ML-DFT (r2SCAN) predicts that amorphous Zn0.67Ga0.17Si0.16O1.245 (remark: a learned potential made the glass) has a total dielectric constant (electronic + ionic) of 10.7. ML-hybrid DFT (HSE06) predicts that the (110) facet of Ba9Tb2S12 (C2/m) (from the bulk band edges) (remark: 4f levels left out) has an ionization potential of 4.99 eV. ML-DFT (r2SCAN) gives amorphous B17Co36Fe47 (remark: a learned potential made the glass) an energy of formation from the elements of 0.03 eV atom⁻¹. ML-hybrid DFT (HSE06) predicts that Ag2WS4 (I-42m) has a high-frequency dielectric constant ε_∞ of 5.43. ML-r2SCAN+rVV10 with HSE06 band edges predicts that Ir_Ti in Ti3Ni4Bi4 (I-42m) (remark: further charges may be stable) has an ε(0/+1) − E_v of 0.35 eV. ML-hybrid DFT (HSE06) predicts that HeLu2Hf2O7 (P-1) has a predicted band gap of 6.07 eV. ML-DFT (r2SCAN) predicts that the (11-1) surface of Sc8SiGeP2Se4 (P2/m) has a r2SCAN-calculated hydrogen adsorption energy ΔE_H of 0.09 eV. ML-DFT (r2SCAN) predicts that amorphous Ti0.55Nb0.35W0.1O2.275 (remark: a learned potential made the glass) has a total dielectric constant (electronic + ionic) of 25.9. an ML model of a learned potential gives amorphous Al0.44Si0.31Ta0.25O1.905 a density of 3.87 g/cm3. ML-r2SCAN with HSE06 band edges predicts that Sr in contact with N-terminated diamond(001) (remark: this method failed a lab check) has an electron barrier height of 3.26 eV. ML-r2SCAN+rVV10 gives Ag(100) on top of CuInSe2(101) (remark: this method failed a lab check) a work of separation of 1.05 J m⁻². ML-HSE06+D3 predicts that Ba2OTe (P4/nmm) has a predicted band gap of 2.58 eV. ML-r2SCAN+rVV10 predicts that K5CaVP4 (Cc) has a predicted band gap of 1.12 eV. ML-DFT (r2SCAN) predicts that RhIn on ZnS(001) has an interfacial energy γ of 0.99 J m⁻². an ML model of the study of adsorption in HSE06 (starting from r2SCAN's structures) predicts that the (010) facet of NiRh2 (Pnma) has a CO adsorption energy (HSE06) of -2.07 eV. ML-hybrid DFT (HSE06) gives Fe(NO3)2 (Pbca) a predicted band gap of 3.19 eV. ML-DFT (r2SCAN) predicts that Au3BaAs (Immm) has a plasma frequency ω_p of 3.62 eV. ML-DFT (r2SCAN) predicts that Au6ZnSn2 (P4bm) has a ΔE_f of -0.04 eV atom⁻¹. ML-r2SCAN+rVV10 with HSE06 band edges predicts that a film of Ga(010) on CdF2(111) has an electron barrier height of 0.26 eV. ML-HSE06+SOC predicts that GaAs0.375Sb0.625/In0.4375Ga0.5625As on InP(001) (remark: this method failed a lab check) has a CBO (In0.4375Ga0.5625As − GaAs0.375Sb0.625) of -0.51 eV. ML-r2SCAN+rVV10 gives amorphous Al0.66P0.34O1.84 (remark: a learned potential made the glass) a density of 2.77 g/cm3. ML-r2SCAN on a learned potential's paths predicts that interstitial Si (Si_i) diffusion in Si5W9N20 (Cmme) (ion charge: 2, path: the easiest) has a migration barrier E_m of 1.68 eV. ML-r2SCAN+rVV10 predicts that Y3RhTi4 (C2/m) has a ΔE_f of -0.15 eV atom⁻¹. ML-DFT (r2SCAN) predicts that silver containing dissolved hydrogen at 450 kelvin has a GB segregation free energy of -0.01 eV. ML-r2SCAN+rVV10 predicts that a film of Co(0001) on B-terminated HfB2(0001) (remark: this method failed a lab check) has a work of separation of 5.01 J m⁻². ML-r2SCAN+rVV10 predicts that amorphous Si7Ge6W73Se14 (remark: a learned potential made the glass) has an energy of formation from the elements of 0.25 eV atom⁻¹. an ML model of a dielectric-dependent hybrid+SOC gives the junction between NaSbO3 and Sr0.5Ba0.5TiO3, pseudomorphic on K0.5Na0.5TaO3(001) (remark: this method failed a lab check) a CBO (Ba0.5Sr0.5TiO3 − NaSbO3) of 1.23 eV. ML-r2SCAN+rVV10 gives RbLaSO (Cc) a m_e* of 0.76 mₑ. ML-r2SCAN+rVV10 predicts that amorphous La0.88Zr0.12O1.56 (remark: a learned potential made the glass) has an elastic modulus (E) of 82 GPa. ML-r2SCAN+U gives the (001) surface of AgMgVF6 (C2/c) (from the bulk band edges) an ionization potential of 5.41 eV. an ML model of a dielectric-dependent hybrid+SOC gives LaAlO3/CaSn0.75Ge0.25O3 on BiAl0.75Sc0.25O3(001) (remark: this method failed a lab check) a CBO (CaSn0.75Ge0.25O3 − LaAlO3) of -1.19 eV. ML-DFT (r2SCAN) gives BiScS3 (R3m) a high-frequency dielectric constant ε_∞ of 8.6.